* MnFe3N4 in P-4m2, tetragonal: ML-GGA-PBEsol formation energy -0.31 eV atom⁻¹
* Bi2MnSnS6(100) slab in P-1, triclinic, from the bulk band edges: ML-r2SCAN+rVV10 VBM depth below vacuum 5.40 eV
* LiF(100) (Fm-3m) on top of Y3Al5O12(110) (Ia-3d): ML-r2SCAN+rVV10 with HSE06 band edges valence band offset Ev(LiF) − Ev(Y3Al5O12) -3.01 eV
* BaRh2GaP(112) slab in I4mm, tetragonal: ML-r²SCAN specific surface energy 1.04 J/m²
* BeP2S6 in C2/c, Dy on Be's site: ML-HSE (remark: further charges may be stable; 4f levels left out) transition level ε(0/1+) measured from the VBM 1.71 eV
* NaNbO3/K0.5Ag0.5TaO3 on NdScO3(001): an ML model of a dielectric-dependent hybrid + SOC (remark: this method failed a lab check) conduction band offset Ec(K0.5Ag0.5TaO3) − Ec(NaNbO3) 0.49 eV
* HfO2 with a crystalline Os3Tc metal gate, with 4.5 interfacial O atoms per nm²: ML-r²SCAN (remark: a learned potential made the glass; this method failed a lab check) effective work function 4.90 eV
* Si7Ge7O25 in P21, La on Ge's site: ML-r2SCAN with HSE06 band edges (remark: further charges may be stable) transition level ε(0/1+) measured from the VBM 1.63 eV
* In0.1875Al0.125Ga0.6875As/AlAs on Ge(110): ML-HSE06 + SOC (remark: this method failed a lab check) valence band offset Ev(In0.1875Al0.125Ga0.6875As) − Ev(AlAs) 0.61 eV
* amorphous Sc33Zr28Al20Sn19 oxide: ML-r²SCAN (remark: a learned potential made the glass) static dielectric constant 17.5
* CsAgTe2 in C2/m, monoclinic, neutral vacant cesium site (VCs), Cs-rich: ML-r2SCAN+rVV10 defect formation energy 3.23 eV
* film of Sn(101) (I41/amd) on Li2S(111) (Fm-3m): ML-r2SCAN+rVV10 with HSE06 band edges (remark: this method failed a lab check) n-type Schottky barrier height 2.46 eV